# Approximate values from a learned model

ML-r2SCAN+rVV10 gives C₂₆H₁₈Cl₂N₂Zn (P-1, No. 2) a CBM effective mass of 7 m_0.
ML-r2SCAN meta-GGA predicts that TcSeS (F-43m, No. 216) has a CBM effective mass of 0.6 m_0.
ML-r2SCAN meta-GGA predicts that ScTaNbO6 (P42nm) has a CBM effective mass of 2.7 m_0.
ML-r2SCAN, without spin-orbit coupling, over all directions predicts that AsPO₅ (Pmmn, No. 59) has a CBM effective mass of 0.5 m_0.
ML-r2SCAN+rVV10 predicts that Ag₃Ta₂MgRb₃Te₉ (P-1, No. 2) has a CBM effective mass of 2.1 m_0.
ML-r2SCAN meta-GGA gives Cr₂K₂O₇ (I23, No. 197) a CBM effective mass of 14 m_0.
ML-r2SCAN meta-GGA gives Na2ZnH4 (Pnma) a CBM effective mass of 0.6 m_0.
ML-r2SCAN meta-GGA gives HgLaF₅ (C2/c, No. 15) a CBM effective mass of 0.8 m_0.
ML-r2SCAN meta-GGA gives AgPaSe₂O₈ (R-3, No. 148) a CBM effective mass of 11 m_0.
ML-r2SCAN+rVV10 predicts that BeAgYTe₃ (P2₁/m, No. 11) has a CBM effective mass of 0.5 m_0.
ML-r2SCAN+rVV10 gives Bi₅La₃S₁₂ (Ia-3d, No. 230) a CBM effective mass of 0.8 m_0.
ML-r2SCAN+rVV10 gives C₄H₃BF₂NaNO₄ (Pnma, No. 62) a CBM effective mass of 11 m_0.
ML-r2SCAN meta-GGA predicts that MoMg₂O₄ (Pbca, No. 61) has a CBM effective mass of 7 m_0.
ML-r2SCAN+rVV10 predicts that VBaCsO₄ (Pnma, No. 62) has a CBM effective mass of 5 m_0.
ML-r2SCAN+rVV10 predicts that GaLaSe₂ (Pm, No. 6) has a CBM effective mass of 0.5 m_0.
ML-r2SCAN+U predicts that CoLi₂F₄ (C2/m, No. 12) has a CBM effective mass of 33 m_0.
ML-r2SCAN meta-GGA predicts that TiRb₂B₄O₉ (P2₁, No. 4) has a CBM effective mass of 15 m_0.
ML-r2SCAN meta-GGA gives Ac(SO4)(OH) (P21) a CBM effective mass of 0.5 m_0.
ML-r2SCAN meta-GGA gives CsMnO5 (P21/c) a CBM effective mass of 17 m_0.
ML-r2SCAN+rVV10 predicts that Sr3CaTe4 (P4/mmm) has a CBM effective mass of 0.4 m_0.
ML-r2SCAN meta-GGA gives HgNaRbF₆ (P312, No. 149) a CBM effective mass of 21 m_0.
ML-r2SCAN meta-GGA predicts that Tl3Al13O21 (Cm) has a CBM effective mass of 1.4 m_0.
ML-r2SCAN meta-GGA gives Pd₂BaSe₃ (P2₁2₁2₁, No. 19) a CBM effective mass of 0.8 m_0.
ML-r2SCAN+rVV10 gives IrV₂CsBr₁₂ (C2/c, No. 15) a CBM effective mass of 9 m_0.